These calculated values have been blurred a little, so none is exact.

Turning to interstitial Mn diffusion in rutile SnO2 (3+ charge state, unpaired electrons: 4), the approximate r²SCAN migration barrier height along [0 0 1] amounts to 1.10 eV.
Checked the approximate HSE metastable (-1/-2) thermodynamic transition level above the valence band edge for Mg on Zr's site next to Y on Zr's site in monoclinic ZrO2 (P21/c) and got about 1.98 eV.
Density functional theory with approximate r2SCAN+rVV10 with HSE06 band edges puts the electron barrier from CsICl2 into ZrSiO4 for a tetragonal ZrSiO4 (110)/rhombohedral CsICl2 (10-11) junction at about 1.54 eV.
For O on C's site next to S on C's site in 4H-SiC (P63mc), we find the approximate HSE binding energy E_b (neutral pair from neutral constituents, positive = bound) to be 0.8 eV.
The predicted 3D migration barrier for interstitial B diffusion in MgO (1- charge state, unpaired electrons: 2), using approximate r²SCAN, is 2.44 eV.
Checked the approximate r²SCAN binding energy E_b ((C_Si–O_i)^0 formed from C_Si^0 + O_i^0, positive = bound) for the C–O complex (C_Si–O_i) in Si and got about 0.8 eV.
The table lists the approximate HSE binding energy E_b (neutral pair from neutral constituents, positive = bound) for the N–vacancy complex (N_O–v_O) in alpha-Al2O3 (R-3c, No. 167) as 1.6 eV.
Density functional theory with approximate r²SCAN puts the band line-up shift (GaAs minus Ge) for silicon occupying the germanium site at the interface of GaAs grown on (001)-oriented germanium (1.55×10¹⁴ per cm²) at -0.03 eV.
For the three-dimensional diffusion barrier (upper limit) for interstitial La diffusion in zircon-type ZrSiO4 (3+ charge state) (remark: In r2SCAN a form with the displaced host atom further from the guest, or the host further rearranged, lies up to 0.2 eV below the lowest compact form), the approximate r²SCAN value is 2.57 eV.
Here the band offset shift (Ge − Si) for O_i at the Ge/Si(110) heterointerface (1.59×10¹⁴ per cm²) is given by approximate r²SCAN as -0.03 eV.
For the Zn–vacancy pair moving on the Ti sublattice in rocksalt TiC (remark: The search reached its limit of time before it had tried every likely hop, so a lower path is likelier than usual; The C atoms round a vacancy of Ti can bond to each other in many ways, of which a search meets only some), we find the approximate r²SCAN highest saddle-point energy for solute jumps to be about 4.0 eV.
Applied to the H–H complex (H_i–H_i) in alpha-Al2O3 (R-3c, No. 167), approximate HSE gives the metastable (+2/+1) thermodynamic transition level below the conduction band edge as about 1.78 eV.
The entry for indium in tungsten at 750 K records the approximate r²SCAN minimum segregation energy as -1.68 eV.
For the segregation energy relative to the bulk for B substituting for Ge in plane 3 (site 2, 4 Ge neighbors) at the a-Ti0.50Ge0.50/Ge interface, sample 1, the approximate HSE06+SOC value is about -0.42 eV.
Here the electron barrier height shift for In for Ge in plane 1 (site 2, with 2 Ti, 2 Ge and 2 Si as neighbours) at a contact of amorphous Ti0.50(Si,Ge)0.50 on Si0.5Ge0.5, sample 4 is given by approximate HSE06+SOC as about 0.23 eV.
